# Machine-learning estimates for real and hypothetical materials (not calculations)

## Pd(111) on LaInO3(010) (orthorhombic perovskite structure)
ML-r2SCAN+rVV10 results
remark: this method failed a lab check
interfacial cleavage energy: 2.02 J/m²

## Cu(001) on LiGaO2(010) (β-NaFeO2 structure)
ML-r2SCAN+rVV10 results
remark: this method failed a lab check
interfacial cleavage energy: 1.35 J/m²

## CuAu (101) bonded to zircon-type ZrSiO₄ (100)
ML-r2SCAN+rVV10 results
remark: this method failed a lab check
interfacial cleavage energy: 0.75 J/m²

## Ca (001) bonded to fluorite-type PbF₂ (111)
ML-r2SCAN+rVV10 results
remark: this method failed a lab check
interfacial cleavage energy: 2.04 J/m²

## W (110) bonded to Sr-terminated orthorhombic perovskite-type SrSnO₃ (010)
ML-r2SCAN+rVV10 results
remark: this method failed a lab check
interfacial cleavage energy: 1.22 J/m²

## Fe (110) bonded to B-terminated rhombohedral MoB2-type MoB₂ (0001)
ML-r2SCAN+rVV10 results
remark: this method failed a lab check
interfacial cleavage energy: 4.71 J/m²

## Cd (0001) bonded to FeB-type TiB (101)
ML-r2SCAN+rVV10 results
remark: this method failed a lab check
interfacial cleavage energy: 1.98 J/m²

## Tl (0001) bonded to S-terminated 211 MAX-type Ti₂SC (0001)
ML-r2SCAN+rVV10 results
remark: this method failed a lab check
interfacial cleavage energy: 1.13 J/m²